Surrogate-model predictions

I4/mcm Zr2Ni(110) on Cmcm ScGe(111) | estimated r2SCAN+rVV10 | work of separation: 2.63 J m⁻²
tetragonal Mo2B(101) with a hexagonal Ru(0001) overlayer | estimated r2SCAN+rVV10 | work of separation: 5.35 J m⁻²
tetragonal ZrSiS(001) with a tetragonal Co2B(211) overlayer | estimated r2SCAN+rVV10 | work of separation: 1.46 J m⁻²
orthorhombic Ta5B6(010) with a hexagonal Re(10-10) overlayer | estimated r2SCAN+rVV10 | work of separation: 6.45 J m⁻²